At the ML model of the study of a defect (r2SCAN+rVV10, against HSE06's band edges, with one trapped carrier's self-interaction removed) level, Cu on Cd's site in Cd4Te3Se (Pmm2) (remark: further charges may be stable) shows a defect formation energy E_f (EF at midgap, most favorable chemical potentials) of 0.43 eV.
According to ML-r2SCAN meta-GGA, the largely disordered IrHf/a-Al2O3 interface (remark: a learned potential made the glass; this method failed a lab check) has an effective work function of the metal on the dielectric of 3.82 eV.
According to ML-r2SCAN meta-GGA, the Zr-Ru compound Zr3Ru2 (P4/mmm) has a formation energy from the elements of -0.56 eV per atom.
According to ML-r2SCAN with HSE06 band edges, a Se vacancy in AgInSeS (I2_12_12_1) (growth conditions giving the lowest defect formation energy) (remark: further charges may be stable) has a defect formation enthalpy with the Fermi energy at midgap of 1.60 eV.
According to ML-r2SCAN meta-GGA, a (011)-oriented surface of Ag6Cr10O33 (silver chromium oxide) (P-1) has an E_surf of 0.20 J/m^2.
At the ML-r2SCAN meta-GGA level, Y2Mn2Zn (Immm) shows a bulk modulus B0 of 60 GPa.
According to ML-r2SCAN meta-GGA, the (211) surface of Mn5PdPt4 (P4/m) has an E_vac − EF of 4.45 eV.
According to ML-HSE06 hybrid DFT, a (102)-oriented surface of MgHg3S4 (magnesium mercury sulfide) (I-42m) (from the bulk band edges) has an ionization potential of 6.47 eV.
According to an ML model of a learned potential, amorphous Mg81Sr19 oxide has a density of 3.33 g/cm³.
According to ML-r2SCAN with HSE06 band edges, a H interstitial in SnGeO4 (Cmmm) (remark: further charges may be stable) has a donor level (+1/0) above Ev of 2.94 eV.
According to ML-r2SCAN+D4, Ce5Au2As3Te2 (P1) has a formation energy from the elements of -1.44 eV per atom.
At the ML-r2SCAN+rVV10 level, AgGaS2(110) [I-42d] with a Mg(10-11) [P6_3/mmc] overlayer, lattice match 2 (remark: this method failed a lab check) shows an ideal work of separation (W_sep) of 1.21 J/m^2.